Calculated results with some random noise added

{"compound": "β-Ga₂O₃", "system": "Au hopping between interstitial positions, 1+ charge state", "method": "approximate r2SCAN", "migration barrier Em in the [0 1 0] direction [eV]": 0.74}
{"compound": "wurtzite BeO", "system": "migration of the F(O)–V(O) pair, 1+ charge state", "method": "approximate r2SCAN", "remark": "At the highest saddle the closed shell isn't the lowest electronic state", "migration energy barrier Em parallel to the (0 0 1) plane [eV]": 4.56}
{"compound": "fluorite-type CaF₂", "system": "P hopping between interstitial positions, 1- charge state", "method": "approximate HSE06", "migration energy barrier Em parallel to the (1 1 1) plane [eV]": 0.15}
{"compound": "Si2N2O", "space_group": "Cmc21", "system": "Au migration by the interstitial mechanism, orthorhombic, charge -1", "method": "approximate r2SCAN", "migration barrier Em in the [0 0 1] direction [eV]": 0.43}
{"compound": "ordered ferroelectric HfZrO₄", "system": "Ge hopping between interstitial positions, neutral charge state", "method": "approximate r2SCAN", "migration barrier Em in the [0 0 1] direction [eV]": 1.63}
{"compound": "zircon-type HfSiO₄", "system": "N hopping between interstitial positions, 3+ charge state", "method": "approximate r2SCAN", "3D migration barrier [eV]": 2.45}
{"compound": "zinc-blende ZnSe", "system": "migration of the S(Se)–V(Se) pair, neutral charge state", "method": "approximate HSE06", "3D migration barrier [eV]": 2.82}
{"compound": "Sc2O3", "space_group": "Ia-3", "system": "N migration by the interstitial mechanism, bixbyite, charge -3", "method": "approximate r2SCAN", "remark": "In r2SCAN a form with the displaced host atom further from the guest, or the host further rearranged, lies up to 0.3 eV below the lowest compact form", "3D migration barrier [eV]": 1.94}
{"compound": "ordered zinc-blende SiGe", "system": "Sn hopping between interstitial positions, neutral charge state", "method": "approximate r2SCAN", "3D migration barrier [eV]": 1.54}
{"compound": "bcc W", "system": "migration of the Cr(W)–V(W) pair", "method": "approximate r2SCAN", "remark": "The final single points moved r2SCAN's barrier by +0.25 eV, so it depends on the k-points, or on which electronic state a run finds", "3D migration barrier [eV]": 2.44}
{"compound": "zinc-blende BN", "system": "Zr hopping between interstitial positions, 4+ charge state", "method": "approximate HSE06", "remark": "In r2SCAN a form with the displaced host atom further from the guest, or the host further rearranged, lies up to 0.6 eV below the lowest compact form", "3D migration barrier [eV]": 4.01}
{"compound": "β-Si₃N₄", "system": "Al hopping between interstitial positions, 1+ charge state", "method": "approximate HSE06", "migration barrier Em in the [0 0 1] direction [eV]": 0.78}